crystal  space group  system  method  energy to exchange two nearby atoms [eV]
Cu4 Ge1 Pt3 Sc1  P-62m  Cu/Ge site exchange, charge: 0  ML-r2SCAN  0.31
rhodium diphosphide  P2_1/c  P/Rh site exchange, charge: 0  ML-r2SCAN  4.23
iron disilicide  Cmce  Fe/Si site exchange, charge: 0  ML-r2SCAN  3.94
calcium scandate  Pnma  Sc/Ca site exchange, charge: 0  ML-r2SCAN  1.98
Ir1 O5 Ru2  Pm  Ru/Ir site exchange, charge: 0  ML-r2SCAN  -0.20
Al4SiO4  P63mc  Al and Si on each other's sites, charge: 0  ML-r2SCAN  3.86
O3 Sn1 Ti1  R-3  Ti/Sn site exchange, charge: 0  ML-r2SCAN  3.60
pyrochlore yttrium ruthenate  -  Y/Ru site exchange, charge: 0  ML-r2SCAN  2.93
Al2 Ca1 Cu2 S8 Y6  I-42m  Ca/Al site exchange, charge: 0  ML-r2SCAN  2.60
Co8 Cu15 Ga6 Ir1 S29  P-6m2  Cu/S site exchange, charge: 0  ML-r2SCAN+rVV10  2.74
Nb4SbS8  P63/mmc  S and Sb on each other's sites, charge: 0  ML-r2SCAN+rVV10  3.21
MgHf(BO3)2  P21/m  Mg and Hf on each other's sites, charge: 0  ML-r2SCAN  1.18
Nb3V2Si3  P63/mcm  Nb and V on each other's sites, charge: 0  ML-r2SCAN  0.69
InOF  Fddd  F and In on each other's sites, charge: 0  ML-r2SCAN  6.88
Au2 Pu1  Fd-3m  Au/Pu site exchange, charge: 0  ML-r2SCAN  2.24
Al7 Co8 Ni8 Ta8 Zn1  Amm2  Co/Ni site exchange, charge: 0  ML-r2SCAN  -0.13